# Properties predicted by machine learning for materials that may not exist (not first-principles results)

AlGaAs2 (001) [P-4m2] [zincblende (100)] covered by SiS2 (010) [Ibam], fit 3 by ML-r2SCAN+rVV10 with HSE06 band edges => valence-band offset (SiS2 minus AlGaAs2) -2.54 eV
P42/mnm SnO2(110) on P21/c As2Se3(010), fit 2 by ML-r2SCAN+rVV10 with HSE06 band edges => valence-band offset (SnO2 minus As2Se3) -2.71 eV
MoS2 (0001) [R3m] covered by K2Se (110) [Fm-3m] by ML-r2SCAN+rVV10 with HSE06 band edges => valence-band offset (K2Se minus MoS2) 0.36 eV
BaTiO3 (100) [P4mm] covered by Si3Ge (210) [P-4m2] [diamond structure (310)] by ML-r2SCAN+rVV10 with HSE06 band edges => valence-band offset (Si3Ge minus BaTiO3) 2.87 eV
Bi2Te2Se (0001) [R-3m] covered by Li2Te (111) [Fm-3m] by ML-r2SCAN+rVV10 with HSE06 band edges => valence-band offset (Li2Te minus Bi2Te2Se) 0.53 eV
Fm-3m BaSe(100) on C2/m In2Ge2O7(111), fit 2 by ML-r2SCAN+rVV10 with HSE06 band edges => valence-band offset (BaSe minus In2Ge2O7) 2.33 eV
ZrO2 (100) [P42/nmc] covered by CaF2 (110) [Fm-3m] by ML-r2SCAN+rVV10 with HSE06 band edges => valence-band offset (CaF2 minus ZrO2) -2.64 eV
ZrSe2 (0001) [P-3m1] covered by NdBO3 (011) [Pnma] by ML-r2SCAN+rVV10 with HSE06 band edges (remark: 4f levels left out) => valence-band offset (NdBO3 minus ZrSe2) -0.40 eV